1. orthorhombic (H₃O)SO₃F [Pnma], vacancy on the fluorine sublattice (VF): ML-r2SCAN with HSE06 band edges (remark: further charges may be stable) (+1/0) defect level above the top of the valence band 3.67 eV
2. tetragonal SrWSe₄ [I4₁/a]: ML-r2SCAN+rVV10 me* 1.17 m0
3. Ta3Pb on amorphous ZrO2: ML-r2SCAN meta-GGA (remark: a learned potential made the glass) W_sep (unrelaxed) 1.05 J m⁻²
4. tetragonal Hf₄Ta₃Tl₃V₂ [P4/mmm]: ML-r2SCAN meta-GGA bulk modulus B0 119 GPa